# Estimates from a network trained on simulations for known or invented materials (not first-principles results)

With ML-DFT-r2SCAN, we obtain for monoclinic Y15Co6Pt4C8 (space group Cm) an imaginary dielectric function ε_2 (interband only) at 0.5 eV of 43.7.
With ML-DFT-r2SCAN, we obtain for monoclinic Hf3CrMo17Rh (space group C2) an imaginary dielectric function ε_2 (interband only) at 0.5 eV of 129.
With ML-r2SCAN+rVV10, we obtain for orthorhombic Y6AuBi5 (space group Cmmm) an imaginary dielectric function ε_2 (interband only) at 0.5 eV of 25.6.
Calculations on SrTiSn3 (space group P63/mmc) with ML-DFT-r2SCAN yield an imaginary dielectric function ε_2 (interband only) at 0.5 eV of 32.4.
Calculations on cubic TiNiPtIn (space group F-43m) with ML-DFT-r2SCAN yield an imaginary dielectric function ε_2 (interband only) at 0.5 eV of 51.
Calculations on SrIrPdGe2 (space group I-4m2) with ML-DFT-r2SCAN yield an imaginary dielectric function ε_2 (interband only) at 0.5 eV of 46.
Calculations on hexagonal Zr3RhAu2Ga3 (space group P-62m) with ML-DFT-r2SCAN yield an imaginary dielectric function ε_2 (interband only) at 0.5 eV of 35.8.
Calculations on Sb5TiIn4 (space group P4/mmm) with ML-DFT-r2SCAN yield an imaginary dielectric function ε_2 (interband only) at 0.5 eV of 76.
With ML-DFT-r2SCAN, we obtain for tetragonal Al2Cu2PtAu5 (space group P4/mmm) an imaginary dielectric function ε_2 (interband only) at 0.5 eV of 96.
Calculations on tetragonal Ir2GaB2 (space group I4/mmm) with ML-DFT-r2SCAN yield an imaginary dielectric function ε_2 (interband only) at 0.5 eV of 16.2.
With ML-r2SCAN+rVV10, we obtain for Y4CrSbTe2 (space group P2/m) an imaginary dielectric function ε_2 (interband only) at 0.5 eV of 19.5.
Calculations on cubic BaTa24Fe2Mo4Rh2 (space group Fm-3m) with ML-DFT-r2SCAN yield an imaginary dielectric function ε_2 (interband only) at 0.5 eV of 112.
Calculations on LaZr2Ga3Ni6 (space group R-3m) with ML-DFT-r2SCAN yield an imaginary dielectric function ε_2 (interband only) at 0.5 eV of 83.
With ML-DFT-r2SCAN, we obtain for monoclinic Sr2Ti2Ga (space group C2/c) an imaginary dielectric function ε_2 (interband only) at 0.5 eV of 33.7.
Calculations on orthorhombic Ni5Mg3Si2 (space group Cmcm) with ML-DFT-r2SCAN yield an imaginary dielectric function ε_2 (interband only) at 0.5 eV of 82.
Calculations on orthorhombic Ca2PdAs3 (space group Fmmm) with ML-DFT-r2SCAN yield an imaginary dielectric function ε_2 (interband only) at 0.5 eV of 17.3.